Machine-learning estimates for materials that may not exist

[ML-r2SCAN+rVV10] Ca(001) on Li2O(111) (antifluorite structure) (remark: this method failed a lab check): work of separation = 0.29 J/m²
[ML-r2SCAN+rVV10 with HSE06 band edges] 1L-WS₂ supported on Ru(0001) (remark: this method failed a lab check): electron barrier = 0.78 eV
[ML-r2SCAN] InP3 on BAs(001): interface energy = 0.76 J/m²
[ML-r2SCAN+rVV10] glassy Li₀.₄₆Si₀.₄La₀.₁₄O₁.₂₄ (remark: a learned potential made the glass): formation energy = -2.95 eV/atom